{"compound": "K6Na3BSb4", "space_group": "P63/mmc", "system": "Na vacancy defect, in the growth limit that most favours this defect", "method": "ML-r²SCAN+rVV10 with HSE06 band edges", "remark": "further charges may be stable", "formation energy (EF = Eg/2) [eV]": 0.4}
{"compound": "Zn2Ge2AsP3", "space_group": "C2", "system": "substitutional Li on the Zn site, in the growth limit that most favours this defect", "method": "ML-r²SCAN with HSE06 band edges", "remark": "further charges may be stable", "formation energy (EF = Eg/2) [eV]": 0.3}
{"compound": "RbAgSe4", "space_group": "P212121", "system": "substitutional F on the Se site, in the growth limit that most favours this defect", "method": "ML-r²SCAN+rVV10 with HSE06 band edges", "remark": "further charges may be stable", "formation energy (EF = Eg/2) [eV]": 1.4}
{"compound": "Mg3ZnTe4", "space_group": "P-43m", "system": "antisite Te on the Zn sublattice, in the growth limit that most favours this defect", "method": "ML-r²SCAN+rVV10 with HSE06 band edges", "remark": "further charges may be stable", "formation energy (EF = Eg/2) [eV]": 1.6}
{"compound": "MgBeSn2As4", "space_group": "I-4", "system": "substitutional Pt on the As site", "method": "an ML model of the study of a defect (r²SCAN+rVV10, against HSE06's band edges)", "remark": "further charges may be stable", "defect formation energy at mid-gap under the most favorable growth conditions [eV]": 2.4}
{"compound": "MgTa2Ir3Sb3", "space_group": "Cc", "system": "substitutional N on the Sb site, in the growth limit that most favours this defect", "method": "ML-r²SCAN with HSE06 band edges", "remark": "further charges may be stable", "formation energy (EF = Eg/2) [eV]": 6.1}
{"compound": "Ba3(BO3)P", "space_group": "P63/mmc", "system": "substitutional S on the P site, in the growth limit that most favours this defect", "method": "ML-r²SCAN with HSE06 band edges", "remark": "further charges may be stable", "formation energy (EF = Eg/2) [eV]": 0.0}
{"compound": "Li2Pa3TlPt2Rh2O16", "space_group": "P21/c", "system": "O vacancy, in the growth that favours it most", "method": "ML-r²SCAN with HSE06 band edges", "remark": "further charges may be stable", "formation energy (EF = Eg/2) [eV]": 2.0}
{"compound": "ruthenium ditelluride (RuTe2)", "space_group": "Pnnm", "system": "interstitial Na atom", "method": "an ML model of the study of a defect (r²SCAN, against HSE06's band edges)", "remark": "further charges may be stable", "defect formation energy at mid-gap under the most favorable growth conditions [eV]": 2.2}
{"compound": "Sr5Si2N6", "space_group": "P212121", "system": "Na on Sr's site", "method": "an ML model of the study of a defect (r²SCAN, against HSE06's band edges)", "remark": "further charges may be stable", "defect formation energy at mid-gap under the most favorable growth conditions [eV]": 0.9}
{"compound": "SbIn3Se6", "space_group": "P21/m", "system": "In self-interstitial, in the growth limit that most favours this defect", "method": "ML-r²SCAN+rVV10 with HSE06 band edges", "remark": "further charges may be stable", "formation energy (EF = Eg/2) [eV]": 0.7}
{"compound": "Pa3Ir3Sb4", "space_group": "I-43d", "system": "interstitial H atom", "method": "an ML model of the study of a defect (r²SCAN, against HSE06's band edges)", "remark": "further charges may be stable", "defect formation energy at mid-gap under the most favorable growth conditions [eV]": 1.0}
{"compound": "scandium sesquiselenide (Sc2Se3)", "space_group": "Fddd", "system": "interstitial Sn atom", "method": "an ML model of the study of a defect (r²SCAN, against HSE06's band edges)", "remark": "further charges may be stable", "defect formation energy at mid-gap under the most favorable growth conditions [eV]": 0.6}
{"compound": "Mg2CdSe3", "space_group": "Cc", "system": "Li on Mg's site, in the growth that favours it most", "method": "ML-r²SCAN+rVV10 with HSE06 band edges", "remark": "further charges may be stable", "formation energy (EF = Eg/2) [eV]": 0.3}
{"compound": "HgMgF4", "space_group": "Cmc21", "system": "substitutional Sm on the Hg site, in the growth limit that most favours this defect", "method": "ML-r²SCAN with HSE06 band edges", "remark": "further charges may be stable", "formation energy (EF = Eg/2) [eV]": -0.1}
{"compound": "SbSiTe3", "space_group": "R-3", "system": "substitutional F on the Te site, in the growth limit that most favours this defect", "method": "ML-r²SCAN+rVV10 with HSE06 band edges", "remark": "further charges may be stable", "formation energy (EF = Eg/2) [eV]": 1.4}
{"compound": "barium titanium oxide (BaTiO3)", "space_group": "R3m", "system": "substitutional Co on the Ti site, in the growth limit that most favours this defect", "method": "ML-r²SCAN with HSE06 band edges", "remark": "further charges may be stable", "formation energy (EF = Eg/2) [eV]": 0.3}
{"compound": "Bi2O2Te", "space_group": "I4/mmm", "system": "H on Te's site", "method": "an ML model of the study of a defect (r²SCAN, against HSE06's band edges)", "remark": "further charges may be stable", "defect formation energy at mid-gap under the most favorable growth conditions [eV]": 1.1}
{"compound": "LiTaO2", "space_group": "P63/mmc", "system": "substitutional Cl on the O site, in the growth limit that most favours this defect", "method": "ML-r²SCAN with HSE06 band edges", "remark": "further charges may be stable", "formation energy (EF = Eg/2) [eV]": 4.0}
{"compound": "Ba2Mg2Al2SnMo12S20", "space_group": "P1", "system": "S vacancy, in the growth that favours it most", "method": "ML-r²SCAN+rVV10 with HSE06 band edges", "remark": "further charges may be stable", "formation energy (EF = Eg/2) [eV]": 1.9}
{"compound": "HfSnO4", "space_group": "Cmmm", "system": "substitutional vanadium on the Sn site, in the growth limit that most favours this defect", "method": "ML-r²SCAN with HSE06 band edges", "remark": "further charges may be stable", "formation energy (EF = Eg/2) [eV]": 0.4}
{"compound": "La11In3Cu2Se18S4", "space_group": "P4mm", "system": "antisite Se on the In sublattice, in the growth limit that most favours this defect", "method": "ML-r²SCAN+rVV10 with HSE06 band edges", "remark": "further charges may be stable", "formation energy (EF = Eg/2) [eV]": 1.4}
{"compound": "titanium trisulphide (TiS3)", "space_group": "P21/m", "system": "substitutional As on the S site, in the growth limit that most favours this defect", "method": "ML-r²SCAN+rVV10 with HSE06 band edges", "remark": "further charges may be stable", "formation energy (EF = Eg/2) [eV]": 1.8}
{"compound": "aluminium selenide (Al2Se3)", "space_group": "Pnma", "system": "substitutional vanadium on the Al site", "method": "an ML model of the study of a defect (r²SCAN, against HSE06's band edges)", "remark": "further charges may be stable", "defect formation energy at mid-gap under the most favorable growth conditions [eV]": 0.6}